compound; theory; remark; energy of formation per atom [eV/atom]
amorphous S37Sb11Se36Si16; ML-r²SCAN+D3; a learned potential made the glass; -0.29
amorphous Si50Al37Y13 oxynitride with 38% N; ML-r²SCAN; a learned potential made the glass; -2.34
a-S₅₀Sb₅₀; ML-r²SCAN+D3; a learned potential made the glass; -0.16
a-Ga₂₀Te₈₀; ML-r²SCAN+D3; a learned potential made the glass; -0.07
a-La₂O₃-SiO₂-Al₂O₃ (molar ratio 37.9:57.1:5); ML-r²SCAN; a learned potential made the glass; -3.42
amorphous Ge19Si10S40Te31; ML-r²SCAN+D3; a learned potential made the glass; -0.23
amorphous Ga10S90; ML-r²SCAN+D3; a learned potential made the glass; -0.08
a-SiO₂-SrO (molar ratio 57:43); ML-r²SCAN; a learned potential made the glass; -3.12
amorphous TiO₂/Sc₂O₃-doped SiO₂ (5.2 mol% TiO₂ and 4.7 mol% Sc₂O₃); ML-r²SCAN; a learned potential made the glass; -2.99
amorphous Si82Al16La2 oxide; ML-r²SCAN; a learned potential made the glass; -2.95
amorphous Al43Sb37La20 oxide; ML-r²SCAN; a learned potential made the glass; -2.73
amorphous Ti37Te32Mg31 oxide; ML-r²SCAN; a learned potential made the glass; -2.41
a-Se₇₉Al₁₂Ge₉; ML-r²SCAN+D3; a learned potential made the glass; -0.22
a-Si₀.₄₈Al₀.₄Y₀.₀₇La₀.₀₅O₁.₅₉N₀.₁; ML-r²SCAN; a learned potential made the glass; -2.97
a-Ta₂O₅-Y₂O₃-SiO₂ (molar ratio 39:23.6:37.4); ML-r²SCAN; a learned potential made the glass; -3.18
amorphous Si71S29; ML-r²SCAN+D3; a learned potential made the glass; -0.35